Properties predicted by machine learning for materials that may not exist (not first-principles results)

| compound | symmetry | case | theory | k_L (no isotope scattering) [W/m·K] |
|---|---|---|---|---|
| Be4Al2GeSb2Te4S | R3 | at 300 K | ML-r2SCAN | 19.9 |
| LaSn3O6 | Cmmm | at 300 K | ML-r2SCAN | 5.3 |
| BaSnB2S6 | P1 | temperature: 300 K | ML-r2SCAN | 1.80 |
| CoGeSeO2 | C2/m | at 300 K | ML-r2SCAN+rVV10 | 7.5 |